Surrogate-model predictions (not calculations):

(101̄1)-oriented Cd₅Li₂O₅ surface [P3m1, #156]
functional: ML-DFT-r2SCAN
workfunction: 4.04 eV